TaCr2 deposited on Si(001), with interfacial H by ML-r2SCAN meta-GGA → specific interface energy γi 0.90 J/m²
ferric metaphosphate (FeP3O9) (space group P-1, #2), V_Fe migration, ion charge: 3, path: the easiest by ML-r2SCAN+U on a learned potential's paths → migration energy 1.87 eV
glassy Fe-B-Ni (7 at.% B and 6 at.% Ni, balance Fe) by ML-r2SCAN meta-GGA (remark: a learned potential made the glass) → ΔE_form 0.10 eV per atom
RbTlThBr6 (space group P-31c, #163) by ML-r2SCAN+rVV10 → formation enthalpy -1.75 eV per atom
tetragonal MnPd(001) deposited on monoclinic MgWO4(010), fit 2 by ML-r2SCAN+rVV10 (remark: this method failed a lab check) → work per unit area to separate the interface into two free surfaces 1.09 J/m²
Hf3SiO (space group Cmcm, #63) by ML-r2SCAN meta-GGA → Drude plasma frequency calculated with r2SCAN 3.13 eV
K0.5Ag0.5Ta0.5Nb0.5O3/SrHfO3 interface, (001) orientation, at the in-plane lattice constant of NdScO3 by an ML model of a dielectric-dependent hybrid + SOC (remark: this method failed a lab check) → VBO (first layer relative to the second layer) 0.72 eV
amorphous Si65La26Sc9 oxide by ML-r2SCAN meta-GGA (remark: a learned potential made the glass) → energy of formation per atom -3.20 eV per atom
cubic ZnSe(110)/cubic KBr(100) heterojunction by ML-r2SCAN+rVV10 with HSE06 band edges → VBO (film relative to the substrate) 1.32 eV
Cu3ZnAlSnO6 (space group P-6c2, #188) by ML-HSE06 hybrid DFT → predicted Eg 2.29 eV
Ca6Ga2Bi (space group Immm), (010) surface by ML-RPBE → RPBE-calculated hydrogen adsorption energy ΔE_H* -0.66 eV
Te-Ge-Si glass (28 at.% Ge and 3 at.% Si, balance Te) by ML-r2SCAN+rVV10 (remark: a learned potential made the glass) → density (d) 5.30 g/cc